Estimated by a model fitted to DFT

| Crystal | Space group | Case | Theory | Remark | Result |
|---|---|---|---|---|---|
| HfZrO4 | Pc | C on Zr's site next to interstitial H, an ordered alloy | surrogate HSE06 | shallow levels aren't counted | transition level below conduction band (-1/-3) 0.96 eV |
| α-quartz SiO2 | - | Ge–Li complex (Ge_Si–Li_i) | surrogate HSE06 | shallow levels aren't counted | transition level below conduction band (+1/-1) 2.33 eV |
| alpha-GaN | - | F–N complex (F_N–N_i) | surrogate HSE06 | shallow levels aren't counted | transition level below conduction band (+2/+1) 2.88 eV |
| beta-Ga2O3 | - | As–Zn complex (As_O–Zn_Ga) | ML-predicted HSE06 | shallow levels aren't counted | transition level below conduction band (+4/+2) 2.61 eV |
| rutile TiO2 | P42/mnm | C on O's site next to interstitial vanadium (V, which isn't a vacancy) | ML-HSE06 | shallow levels aren't counted | transition level below conduction band (0/-1) 0.63 eV |
| ZB GaAs | - | Hf–H complex (Hf_Ga–H_i) | ML-estimated HSE06 | shallow levels aren't counted | transition level below conduction band (+2/0) 0.97 eV |
| monoclinic ZrO2 | P21/c, no. 14 | P–vacancy complex (P_O–V_O) | ML-HSE06 | shallow levels aren't counted | transition level below conduction band (+1/0) 0.94 eV |
| C | Fd-3m, no. 227 | Cl–Sn complex (Cl_C–Sn_C) | surrogate HSE06 | shallow levels aren't counted | transition level below conduction band (+2/+1) 3.47 eV |
| beta-Si3N4 | P63/m, no. 176 | Ge–N complex (Ge_Si–N_i) | ML-estimated HSE06 | shallow levels aren't counted | transition level below conduction band (0/-1) 3.33 eV |
| wurtzite AlN | P63mc, no. 186 | Fe–Mn complex (Fe_Al–Mn_Al) | ML-predicted HSE06 | shallow levels aren't counted | transition level below conduction band (0/-1) 3.36 eV |
| rutile SnO2 | P42/mnm, no. 136 | In–Mg complex (In_Sn–Mg_Sn) | ML-estimated HSE06 | shallow levels aren't counted | transition level below conduction band (-1/-2) 1.32 eV |
| 4H-SiC | P63mc | F on C's site next to interstitial C | estimated HSE06 | shallow levels aren't counted | transition level below conduction band (+1/0) 0.95 eV |
| zinc-blende CdTe | F-43m | Hf on Cd's site next to Re on Cd's site | ML-HSE06 | shallow levels aren't counted | transition level below conduction band (+2/+1) 0.15 eV |
| diamond cubic Si | Fd-3m, no. 227 | Ge–Mg complex (Ge_Si–Mg_Si) | surrogate HSE06 | shallow levels aren't counted | transition level below conduction band (0/-1) 0.64 eV |
| o-HfO2 | Pca21, no. 29 | Fe–vacancy complex (Fe_Hf–V_Hf) | ML-predicted HSE06 | shallow levels aren't counted | transition level below conduction band (-3/-5) 3.85 eV |
| cubic Y2O3 | - | Na–Cu complex (Na_Y–Cu_i) | ML-estimated HSE06 | shallow levels aren't counted | transition level below conduction band (-1/-3) 0.22 eV |